| Formula | Space group | Functional | Rigidity modulus [GPa] |
|---|---|---|---|
| monoclinic Yb2YS3 | C2/m, #12 | ML-r²SCAN+rVV10 | 52 |
| Hf6U3InN9 | Amm2 | ML-r2SCAN | 115 |
| monoclinic Th10Hf5TiO32 | P2, #3 | ML-r2SCAN | 77 |
| Ba7La3GeAsF25 | Cmc21 | ML-r2SCAN | 24.1 |
| tetragonal LaNbSi3 | I4mm, #107 | ML-r2SCAN | 61 |
| triclinic K2Y2B2P4O16(OH)2 | P-1, #2 | ML-r2SCAN | 36.5 |
| orthorhombic LaMgGe2 | Cmcm, #63 | ML-r2SCAN | 37.5 |
| cubic RbCu4O12 | Im-3m, #229 | ML-r2SCAN | 52 |
| tetragonal NbCu2 | I4/mmm, #139 | ML-r2SCAN | 50 |
| GaHf4Se4S4 | F-43m | ML-r²SCAN+rVV10 | 30.2 |
| tetragonal Y2Zn3RuGa4 | P-4m2, #115 | ML-r2SCAN | 42.1 |
| tetragonal Te2Cu4Si3P | P4mm, #99 | ML-r2SCAN | 36.4 |